Machine-learning estimates, not calculations

crystal & space group & system & functional & remark & result \\
\hline
HfZrO4 & Pc & Si on Hf's site next to interstitial C, an ordered alloy & ML-estimated HSE06 & - & binding energy of the complex formed via Si_Hf(0) + C_i(+2) → Si_Hf–C_i(+2) 2.54 eV \\
WS2 & P63/mmc & Cr migration by the interstitial mechanism, bulk 2H, charge +3 & surrogate r2SCAN & - & activation energy for migration 1.36 eV \\
3C-SiC & - & complex of the Cr_i defect and the Au_Si substitutional defect at nearest-neighbour separation & surrogate HSE06 & - & energy released by the reaction Au_Si(0) + Cr_i(+2) → Au_Si–Cr_i(+2) 2.04 eV \\
β-Ga2O3 & C2/m & Li_Ga-Mn_Ga pair & estimated HSE06 & - & energy released by the reaction Li_Ga(0) + Mn_Ga(+1) → Li_Ga–Mn_Ga(+1) 0.64 eV \\
AlAs & - & C_int in the -1 charge state, zinc-blende & estimated r2SCAN & - & activation energy for migration 0.94 eV \\
wurtzite GaN & - & Ag_Ga substitution next to a Sb_Ga substitution & surrogate HSE06 & shallow levels aren't counted & location of ε(+2/+1) above the valence band edge 0.12 eV \\
α-Al2O3 & - & Ni on Al's site next to Ti on Al's site & ML-estimated HSE06 & - & binding energy of the -4 complex -0.64 eV \\
α-quartz GeO2 & P3121 & In_Ge-V_Ge pair & estimated HSE06 & - & binding energy of the -5 complex -1.69 eV \\
α-quartz SiO2 & - & complex of C substituting for O and a Zn atom occupying a Si site & surrogate HSE06 & - & binding energy associated with C_O(0) + Zn_Si(0) → C_O–Zn_Si(0) 5.28 eV \\
HfO2 & Pca21 & W on Hf's site next to interstitial vanadium (V, which isn't a vacancy) & estimated HSE06 & shallow levels aren't counted & transition level above valence band (-4/-5) 5.62 eV \\
zinc-blende GaP & - & As_P-Li_Ga pair & estimated HSE06 & - & binding energy of the -2 complex 0.1 eV \\
silicon & - & Mn on interstitial sites [+3] & surrogate HSE06 & - & rate-limiting migration barrier 0.93 eV \\
In0.5Ga0.5As, with In and Ga in alternate (001) planes (the real alloy is mostly random) & - & Be_Ga substitution next to Fe on the Ga site & ML-HSE06 & shallow levels aren't counted & 0/-1 thermodynamic level below the CBM 0.51 eV \\
rutile SnO2 & P42/mnm & substitutional Si on the Sn sublattice paired with a vacancy on the O site & ML-estimated HSE06 & - & association energy for Si_Sn(0) + v_O(0) → Si_Sn–v_O(0) 0.13 eV \\
C & Fd-3m & nearest-neighbor pair of a Mn_i interstitial and a hydrogen interstitial & estimated HSE06 & - & binding energy (positive if they attract) (Fermi level at the valence band's top) 0.28 eV \\
ZnSe & F-43m & interstitial Ti diffusion, zinc-blende, charge +2 & ML-predicted HSE06 & - & migration energy 1.1 eV \\